# Predictions of a model fitted to DFT for known or invented materials (not calculations)

crystal & functional & remark & work of adhesion (Wad) [J/m2] \\
\hline
2L-TaSe4Br & ML-r2SCAN+rVV10 & this method failed a lab check & 0.275 \\
bilayer ScPSe4 & ML-r2SCAN+rVV10 & this method failed a lab check & 0.249 \\
2L-As2CSe2 & ML-r2SCAN+rVV10 & this method failed a lab check & 0.281 \\
bilayer V2Te2O7F2 & ML-r2SCAN+rVV10 & this method failed a lab check & 0.795 \\
bilayer Ag2IF(H2O) & ML-r2SCAN+rVV10 & this method failed a lab check & 0.568 \\
2L-CoBr3 & ML-r2SCAN+rVV10 & this method failed a lab check & 0.224 \\
2L-Ta3SiTe6 & ML-r2SCAN+rVV10 & this method failed a lab check & 0.362 \\
bilayer LiTa2Se4 & ML-r2SCAN+rVV10 & this method failed a lab check & 0.384 \\
2L-PdI2O6 & ML-r2SCAN+rVV10 & this method failed a lab check & 0.803 \\
bilayer Ta2S & ML-r2SCAN+rVV10 & this method failed a lab check & 0.622 \\
2L-CrAsS4 & ML-r2SCAN+rVV10 & this method failed a lab check & 0.263 \\
2L-ZrBr & ML-r2SCAN+rVV10 & this method failed a lab check & 0.277 \\
2L-Sr2FeO3I & ML-r2SCAN+rVV10 & this method failed a lab check & 0.295 \\
2L-LiInBr4O12 & ML-r2SCAN+rVV10 & this method failed a lab check & 0.510 \\
2L-Mo6CuTe6 & ML-r2SCAN+rVV10 & this method failed a lab check & 0.348 \\
2L-ClOI & ML-r2SCAN+rVV10 & this method failed a lab check & 0.264 \\
2L-SnNI & ML-r2SCAN+rVV10 & this method failed a lab check & 0.234 \\
2L-Cu3Te2O6I2 & ML-r2SCAN+rVV10 & this method failed a lab check & 0.266 \\
2L-TaPd2Cl2 & ML-r2SCAN+rVV10 & this method failed a lab check & 0.293 \\
bilayer CrOBr & ML-r2SCAN+rVV10 & this method failed a lab check & 0.251 \\
2L-CuBi2O4 & ML-r2SCAN+rVV10 & this method failed a lab check & 0.433 \\
2L-TaSn2Te2 & ML-r2SCAN+rVV10 & this method failed a lab check & 0.372 \\
2L-FeCl2 & ML-r2SCAN+rVV10 & this method failed a lab check & 0.207 \\
2L-ZnAl2S4 & ML-r2SCAN+rVV10 & this method failed a lab check & 0.449 \\
2L-RhBr3 & ML-r2SCAN+rVV10 & this method failed a lab check & 0.227 \\
bilayer ScAuP2Se6 & ML-r2SCAN+rVV10 & this method failed a lab check & 0.257 \\
bilayer LuSBr & ML-r2SCAN+rVV10 & this method failed a lab check & 0.220 \\
2L-TaNi2Te3 & ML-r2SCAN+rVV10 & this method failed a lab check & 0.354 \\
2L-PbBi2Te4 & ML-r2SCAN+rVV10 & this method failed a lab check & 0.307 \\
2L-PI3 & ML-r2SCAN+rVV10 & this method failed a lab check & 0.202 \\
2L-HfSe3 & ML-r2SCAN+rVV10 & this method failed a lab check & 0.339 \\
2L-CrCuP2S6 & ML-r2SCAN+rVV10 & this method failed a lab check & 0.268 \\